Compound	Space group	Method	Unscreened plasma frequency [eV]
Ga2Sn5Sr	Immm, #71	ML-r²SCAN	5.78
Ir2Sc12Mg23Ca23	Immm, #71	ML-r²SCAN	1.89
Ag5Ca2	Ibam, #72	ML-r²SCAN	4.61
Pd9Ga8Al5La3	P6/mmm, #191	ML-r²SCAN	3.83
Be17La2	P63/mmc, #194	ML-r²SCAN	3.51
In8CuTc2	P4/mmm, #123	ML-r²SCAN	3.60
Au14Pt2Al15Zr7	R3, #146	ML-r²SCAN	2.47
PtNb2Ti5	I4/mmm, #139	ML-r²SCAN	3.87